Estimated by a model fitted to DFT

estimated r2SCAN+rVV10 gives the interface between Y(0001) and OsO2(110) (remark: this method has passed no lab check, and failed one on pairs that react) a work of separation W_sep of 5.15 J/m2.